A fitted model's guesses for materials that may not exist.

At the ML-r2SCAN with hybrid band edges level, a monolayer MoTe₂ channel with a GaNdO₃ dielectric (remark: a learned potential made the glass; this method failed a lab check; 4f levels left out) shows an electron barrier of 1.87 eV. According to ML-r2SCAN with hybrid band edges, a 4H-SiC channel with an AlN dielectric (remark: a learned potential made the glass; this method failed a lab check) has an electron barrier of 0.23 eV. At the ML-r2SCAN with hybrid band edges level, an InSb channel with a Ti₀.₅Y₀.₅O₁.₂₇N₀.₃₂ dielectric (remark: a learned potential made the glass; this method failed a lab check) shows an electron barrier of 2.21 eV. At the ML-r2SCAN with hybrid band edges level, a GaN channel with a Pr₀.₆Sc₀.₄O₁.₅ dielectric (remark: a learned potential made the glass; this method failed a lab check; 4f levels left out) shows an electron barrier of 1.59 eV.